Ca₆Y₂Mg (P2₁), interstitial Mg diffusion, path: the easiest by ML-r²SCAN on a learned potential's paths -> migration energy ΔE_m 0.38 eV
In₀.₁₂₅Al₀.₂₅Ga₀.₆₂₅Sb/In₀.₈₁₂₅Al₀.₁₈₇₅As₀.₈₁₂₅P₀.₁₈₇₅ heterostructure, (001) orientation, at the in-plane lattice constant of InP by ML-HSE06 with spin–orbit coupling (remark: this method failed a lab check) -> conduction-band offset (In₀.₈₁₂₅Al₀.₁₈₇₅As₀.₈₁₂₅P₀.₁₈₇₅ minus In₀.₁₂₅Al₀.₂₅Ga₀.₆₂₅Sb) -0.70 eV